1. Sr2MoIr3Si4 (P-3m1), neutral iridium vacancy (V_{Ir}), iridium-rich environment: ML-DFT-r2SCAN formation energy 2.20 eV
2. SiO2 (Im-3m), neutral oxygen vacancy (V_{O}), oxygen-rich environment: ML-DFT-r2SCAN formation energy 5.72 eV
3. SrNi2RhGa4 (R-3m), neutral gallium vacancy (V_{Ga}), gallium-rich environment: ML-DFT-r2SCAN formation energy 1.66 eV
4. Pr2(CN2)3 (Cmmm), neutral nitrogen vacancy (V_{N}), nitrogen-rich environment: ML-DFT-r2SCAN formation energy 2.88 eV
5. Ir9Al15O32 (C2/m), neutral aluminum vacancy (V_{Al}), aluminum-rich environment: ML-DFT-r2SCAN formation energy 5.06 eV
6. CsPrMgCd2S5 (P3m1), neutral magnesium vacancy (V_{Mg}), magnesium-rich environment: ML-DFT-r2SCAN formation energy 5.56 eV
7. TiVS2 (P-4m2), neutral sulfur vacancy (Vac_{S}), sulfur-rich environment: ML-DFT-r2SCAN formation energy 4.35 eV
8. C12H13ClN2O (Pmn2_1), neutral chlorine vacancy (V_{Cl}), chlorine-rich environment: ML-r²SCAN+rVV10 formation energy 3.38 eV
9. ZrTi2Sn9O24 (Cmmm), neutral tin vacancy (V_{Sn}), tin-rich environment: ML-DFT-r2SCAN formation energy 11.13 eV
10. Ni4PdIn (F-43m), neutral palladium vacancy (V_{Pd}), palladium-rich environment: ML-DFT-r2SCAN formation energy 1.40 eV
11. MgAl2GeSb4 (I-42m), neutral aluminum vacancy (V_{Al}), aluminum-rich environment: ML-r²SCAN+rVV10 formation energy 2.71 eV
12. Y2GaSe (Cmcm), neutral Y vacancy, Y-rich: ML-r²SCAN+rVV10 formation energy 2.45 eV